Surrogate-model predictions

| formula | method | remark | work of separation [J/m²] |
|---|---|---|---|
| Fd-3m TiW(100) [bcc (100)] on Fm-3m NaI(100) | ML-r2SCAN+rVV10 | this method failed a lab check: work of separation | 0.66 |
| Bi$_2$TeO$_5$(100) (Aem2)/WS$_2$(0001) (P6$_3$/mmc) interface | ML-r2SCAN+rVV10 | - | 0.32 |